Crystal & Space group & System & Functional & Remark & Result \\
\hline
Zn2SSe & P3m1, No. 156 & - & ML-r2SCAN+rVV10 & without LO-TO splitting & highest phonon wavenumber at q = 0 (without LO–TO splitting) 311 cm-1 \\
Nb3Tl3V5Fe6Si10 & P2_1, No. 4 & (100) surface plane & ML-DFT (r2SCAN) & - & E_surf 0.79 J m⁻² \\
crystalline Ta3ZrN4/a-Al2O3 stack, with 2 O/nm² at the interface & - & - & ML-DFT (r2SCAN) & a learned potential made the glass; this method failed a lab check & eWF 5.35 eV \\
monolayer MoSSe (Se side down)/Tl(10-10) & - & - & ML-r2SCAN+rVV10 with HSE06 band edges & this method failed a lab check & n-SBH 0.49 eV \\
EuGaO4 & P2/c & - & ML-DFT (r2SCAN) & without LO-TO splitting & highest phonon wavenumber at q = 0 (without LO–TO splitting) 829 cm-1 \\
HgH20C21N18Cl2 & R3 & - & ML-r2SCAN+rVV10 & - & electron band mass 5.3 mₑ \\
NaNpTl2I6Br2 & P2/m, No. 10 & - & ML-hybrid DFT (HSE06) & - & predicted electronic band gap 0.48 eV \\
amorphous silicon magnesium oxynitride (Mg/(Si+Mg) = 0.34, N/(N+O) = 0.41) & - & - & ML-r2SCAN+rVV10 & a learned potential made the glass & material density 2.84 g/cm³ \\
IrAl/a-Al2O3 stack & - & - & ML-DFT (r2SCAN) & a learned potential made the glass & unrelaxed W_sep 2.10 J m⁻² \\
MgPdBi & F-43m, No. 216 & - & ML-DFT (r2SCAN) & - & E_form -0.51 eV atom⁻¹ \\
HfGeO & P2_1/c, No. 14 & - & ML-DFT (r2SCAN) & - & room-temperature resistivity 31.9 uOhm cm \\
CrPd2Au2 & P2/c & (110) surface & an ML model of the study of adsorption in HSE06+D4 (starting from r2SCAN's structures) & - & adsorption energy ΔE_H calculated with HSE06+D4 -0.42 eV \\
Ag(111) bonded to ζ-Fe2N-type W2C(101) & - & - & ML-r2SCAN+rVV10 & this method failed a lab check & ideal work of separation (W_sep) 2.52 J m⁻² \\
crystalline Ta3Lu/a-ZrO2 stack & - & - & ML-DFT (r2SCAN) & a learned potential made the glass & unrelaxed W_sep 4.24 J m⁻² \\
YTi3NiPd2Au & P4mm & - & ML-DFT (r2SCAN) & - & room-temperature resistivity 31.5 uOhm cm \\
CsRbP3 & Fmmm, No. 69 & - & ML-DFT (r2SCAN) & - & shear modulus 7.8 GPa \\
CdNi2TeSe6 & R3, No. 146 & - & ML-r2SCAN+U & - & shear modulus 26.9 GPa \\
Sr6Mg3Co6Ir & P4/mmm & - & ML-DFT (r2SCAN) & - & E_form 0.04 eV atom⁻¹ \\
amorphous Si62Al27Y11 oxide & - & - & ML-DFT (r2SCAN) & a learned potential made the glass & static dielectric constant ε0 5.95 \\
interface of PbZr0.5Ti0.5O3 with CaZrO3 grown on BaHf0.75Sn0.25O3(001) & - & - & an ML model of a dielectric-dependent hybrid + SOC & this method failed a lab check & valence band lineup (first layer measured from the second layer) 1.20 eV \\
cubic AgCl(100) with a cubic ZnTe(100) overlayer & - & - & ML-r2SCAN+rVV10 & this method failed a lab check & separation work 0.67 J m⁻² \\
monolayer Bi2Te3/Bi(01-12) & - & - & ML-r2SCAN+rVV10 & - & unrelaxed work of adhesion 0.35 J m⁻² \\
CsGdF4 & Cmcm, No. 63 & - & ML-DFT (r2SCAN) & - & static relative permittivity 7.5 \\
PdTe on SiGe(001) & - & - & ML-DFT (r2SCAN) & - & areal energy density of the interface 0.46 J m⁻² \\